| compound | functional | remark | static dielectric constant |
|---|---|---|---|
| amorphous Si62Ge38 oxide | ML-r²SCAN | a learned potential made the glass | 4.4 |
| amorphous Co41In30Ga18Sn11 oxide | ML-r²SCAN | a learned potential made the glass | 14 |
| amorphous Ge32In47Te21 | ML-r²SCAN | a learned potential made the glass | 30 |
| glassy Hf$_{0.75}$Al$_{0.25}$O$_{1.295}$N$_{0.387}$ | ML-r²SCAN | a learned potential made the glass | 19 |
| glassy 77.3TeO$_2$-22.7Bi$_2$O$_3$ (mol%) | ML-r²SCAN | a learned potential made the glass | 25 |
| amorphous Ti71Ba29 oxide | ML-r²SCAN | a learned potential made the glass | 21 |
| glassy Ge$_{51}$Te$_{43}$Se$_6$ | ML-r²SCAN | a learned potential made the glass | 31 |
| amorphous Al73Si25La2 oxide | ML-r²SCAN | a learned potential made the glass | 8 |
| amorphous La79Mg11Nb10 oxynitride with 22% N | ML-r²SCAN | a learned potential made the glass | 27 |
| amorphous Sn61Ge29Hf10 oxide | ML-r²SCAN | a learned potential made the glass | 13 |
| glassy 39.1In$_2$O$_3$-47.8SnO$_2$-5.8B$_2$O$_3$-7.2SiO$_2$ (mol%) | ML-r²SCAN | a learned potential made the glass | 14 |
| glassy Ge$_6$As$_{72}$Se$_{22}$ | ML-r²SCAN | a learned potential made the glass | 14 |
| glassy 65.8SiO$_2$-32.2B$_2$O$_3$-2Al$_2$O$_3$ (mol%) | ML-r²SCAN | a learned potential made the glass | 3.6 |
| glassy Si$_{0.83}$Mg$_{0.17}$O$_{0.166}$N$_{1.109}$ | ML-r²SCAN | a learned potential made the glass | 9 |
| glassy 72.6Ta$_2$O$_5$-16La$_2$O$_3$-11.3MgO (mol%) | ML-r²SCAN | a learned potential made the glass | 19 |
| glassy 34.3Li$_2$O-54SiO$_2$-8Al$_2$O$_3$-3.6B$_2$O$_3$ (mol%) | ML-r²SCAN | a learned potential made the glass | 6.3 |
| amorphous Si60B23Al17 oxide | ML-r²SCAN | a learned potential made the glass | 4.1 |
| glassy 40.8In$_2$O$_3$-46.5ZnO-12.7WO$_3$ (mol%) | ML-r²SCAN | a learned potential made the glass | 17 |
| glassy 58.8SnO$_2$-17.6Y$_2$O$_3$-13.1In$_2$O$_3$-10.5ZrO$_2$ (mol%) | ML-r²SCAN | a learned potential made the glass | 17 |
| glassy 49ZrO$_2$-46BaO-5SrO (mol%) | ML-r²SCAN | a learned potential made the glass | 17 |
| amorphous N54Ge39O7 at 3.077 g/cm³ | ML-r²SCAN | a learned potential made the glass | 10 |
| amorphous Ta81Ti11Si8 oxide | ML-r²SCAN | a learned potential made the glass | 18 |
| glassy Sr$_{47}$H$_{42}$N$_{11}$ (ρ = 2.065 g/cm³) | ML-r²SCAN | a learned potential made the glass | 12 |
| amorphous Ta81B19 oxide | ML-r²SCAN | a learned potential made the glass | 16 |
| glassy Sb$_{42}$In$_{19}$S$_{34}$Se$_5$ | ML-r²SCAN | a learned potential made the glass | 33 |
| glassy 52.7Ta$_2$O$_5$-47.3HfO$_2$ (mol%) | ML-r²SCAN | a learned potential made the glass | 18 |
| glassy 72.6HfO$_2$-19.1Sc$_2$O$_3$-8.3Ta$_2$O$_5$ (mol%) | ML-r²SCAN | a learned potential made the glass | 20 |
| glassy Si$_{0.61}$La$_{0.31}$Mg$_{0.08}$O$_{0.623}$N$_{0.761}$ | ML-r²SCAN | a learned potential made the glass | 15 |
| glassy 55ZnO-19.4Ga$_2$O$_3$-20SnO$_2$-5.6Al$_2$O$_3$ (mol%) | ML-r²SCAN | a learned potential made the glass | 13 |
| glassy 67B$_2$O$_3$-33Na$_2$O (mol%) | ML-r²SCAN | a learned potential made the glass | 5.3 |
| amorphous Hf49Si26Ta25 oxide | ML-r²SCAN | a learned potential made the glass | 13 |
| glassy 40.7SiO$_2$-35.8HfO$_2$-13Al$_2$O$_3$-10.5Ta$_2$O$_5$ (mol%) | ML-r²SCAN | a learned potential made the glass | 10 |